Machine-learning estimates, not calculations

According to ML-predicted HSE06, a nearest-neighbor pair of a F_i interstitial and Fe substituting for In in bixbyite In2O3 (remark: shallow levels aren't counted) has a transition level above valence band (+1/0) of 0.49 eV.

According to estimated HSE06, one Y atom in place of a host Ti atom adjacent to a single Hf atom replacing Ti in rutile TiO2 (P42/mnm) (remark: shallow levels aren't counted) has a (+1/0) level measured from the valence band maximum of 0.36 eV.

According to ML-predicted HSE06, B on La's site next to Y on La's site in A-La2O3 (remark: shallow levels aren't counted) has a thermodynamic charge transition level (-2/-3) from the valence band of 5.05 eV.

At the estimated HSE06 level, Cl at a site normally held by Te in the first coordination shell of Ga occupying one Zn site in zinc-blende ZnTe (remark: shallow levels aren't counted) shows a (+2/0) level measured from the valence band maximum of 1.27 eV.

According to ML-estimated HSE06, In at a Ga site next to the P vacancy in zinc-blende GaP (remark: shallow levels aren't counted) has a ε(-1/-2) − E_V of 2.01 eV.

At the ML-estimated HSE06 level, an interstitial F atom directly beside the Sc_Hf substitutional defect in polar orthorhombic HfO2 (remark: shallow levels aren't counted) shows a ε(0/-1) referenced to the valence band edge of 1.45 eV.

According to ML-predicted HSE06, an extra, interstitial N atom beside As at a N site in wurtzite AlN (remark: shallow levels aren't counted) has a +3/+2 level, VBM-referenced of 0.95 eV.

At the ML-HSE06 level, Cd on Al's site next to Fe on Al's site in alpha-Al2O3 (R-3c) (remark: shallow levels aren't counted) shows a position of the -1/-2 level above the VBM of 4.77 eV.

At the ML-predicted HSE06 level, a complex of Li replacing a B atom and interstitial Cl in hexagonal BN (remark: shallow levels aren't counted) shows a thermodynamic 0/-1 level above the valence band of 1.72 eV.

At the ML-estimated HSE06 level, a complex of Y replacing a Ga atom and a C interstitial in zinc-blende GaSb (remark: shallow levels aren't counted) shows a +2/0 charge-state transition energy above the VBM of 0.01 eV.

At the ML-predicted HSE06 level, the Re_Zr-Cu_i pair in monoclinic ZrO2 (remark: shallow levels aren't counted) shows a position of the 0/-1 level above the VBM of 4.47 eV.

According to ML-estimated HSE06, La occupying one C site as a nearest neighbour of one Zn atom in place of a host Si atom in zinc-blende SiC (remark: shallow levels aren't counted) has a +1/0 ionization level above the VBM of 1.22 eV.

At the estimated HSE06 level, interstitial Co and a single Ru atom replacing Si side by side in silicon (remark: shallow levels aren't counted) shows a location of ε(0/-1) above the valence band edge of 0.98 eV.

According to surrogate HSE06, a S atom occupying an O site beside Nb substituting for Y in bixbyite Y2O3 (remark: shallow levels aren't counted) has a thermodynamic charge transition level (+4/+2) from the valence band of 1.15 eV.

According to ML-HSE06, F on O's site next to interstitial Cr in wurtzite ZnO (remark: shallow levels aren't counted) has a transition level above valence band (+4/+3) of 0.19 eV.

According to estimated HSE06, the nearest-neighbour configuration of one Nb atom in place of a host Ga atom and a single Se atom replacing N in wurtzite GaN (P63mc) (remark: shallow levels aren't counted) has a +2/+1 ionization level above the VBM of 1.92 eV.

According to ML-predicted HSE06, the first-neighbour pair formed by Mo on the Si sublattice and one B atom in place of a host Hf atom in hafnon, HfSiO4 (remark: shallow levels aren't counted) has a transition level above valence band (+1/0) of 3.4 eV.

According to surrogate HSE06, the Cu_Ga-Mg_Ga pair in zinc-blende GaAs (remark: shallow levels aren't counted) has a -2/-3 level relative to the VBM of 0.86 eV.

At the estimated HSE06 level, a nearest-neighbor pair of Y in place of one Ge atom and Cl in place of one O atom in quartz-type GeO2 (remark: shallow levels aren't counted) shows a thermodynamic +2/+1 level above the valence band of 0.78 eV.

At the ML-DFT-HSE06 level, a pair made of iron at the indium position and a vanadium interstitial defect in InGaZnO<sub>4</sub> (IGZO) (P2/m) (alloy in an ordered configuration) (remark: shallow levels aren't counted) shows a (+1/0) thermodynamic transition level above the valence band edge of 2.71 eV.

At the estimated HSE06 level, the nearest-neighbour configuration of P occupying one Ga site and C at a site normally held by O in β-Ga2O3 (remark: shallow levels aren't counted) shows a +6/+2 charge-state transition energy above the VBM of 1.75 eV.

At the ML-HSE06 level, the Br-on-Ge substitution with one O atom in an interstitial position as its nearest neighbour in diamond-cubic Ge (Fd-3m) (remark: shallow levels aren't counted) shows a transition level above valence band (+3/+2) of 0.12 eV.

According to ML-HSE06, a complex of Ge in place of one Mo atom and Y substituting for Mo in 2H-MoS2 (P63/mmc) (remark: shallow levels aren't counted) has a thermodynamic -1/-2 level above the valence band of 0.58 eV.

According to ML-estimated HSE06, the Ag_Sc-C_Sc pair in cubic Sc2O3 (Ia-3) (remark: shallow levels aren't counted) has a +2/+1 charge-state transition energy above the VBM of 0.45 eV.